Approximate values: calculated results with some random noise added.

Evaluating the upper limit of the migration energy for three-dimensional diffusion for Mn diffusing interstitially in wurtzite AlN (charge state +2, unpaired electrons: 5) with approximate r2SCAN meta-GGA gives about 1.95 eV.
For reference, the approximate r2SCAN+rVV10 with HSE06 band edges electron barrier from GaN into LiBr for Fm-3m LiBr(100) on P63mc GaN(11-20) is 1.8 eV.
Method: approximate HSE06 with spin–orbit coupling; property: electron barrier from GaAs$_{0.25}$P$_{0.75}$ into In$_{0.25}$Al$_{0.75}$P; structure: GaAs0.25P0.75/In0.25Al0.75P on AlAs0.4375P0.5625(001); value: -0.1 eV.
For reference, the approximate r2SCAN meta-GGA vacancy formation energy (E$_{vf}$) for diffusion of the Mg$_{W}$-V$_{W}$ complex in bcc W is about 3.43 eV.
The short answer is that the approximate HSE06 with spin–orbit coupling hole barrier from In$_{0.375}$Ga$_{0.625}$As$_{0.375}$P$_{0.625}$ into Al$_{0.4375}$Ga$_{0.5625}$As for the In$_{0.375}$Ga$_{0.625}$As$_{0.375}$P$_{0.625}$/Ga$_{0.5625}$Al$_{0.4375}$As heterojunction grown on GaAs(001) is -0.1 eV.
The energy to transfer the dopant from the Si$_{0.5}$Ge$_{0.5}$ interior to the interface for interstitial chlorine at the interface of Si$_{0.5}$Ge$_{0.5}$ grown on (111)-oriented silicon (0.65×10¹⁴/cm²) (remark: the alloy is an ordered stand-in), according to approximate r2SCAN meta-GGA, is 0.04 eV.
